Estimated by a model fitted to DFT

According to ML-HSE06, a N_i interstitial beside a vacancy on the Hf site in HfO2 [Pca21] has a binding energy of the -5 complex of -0.14 eV.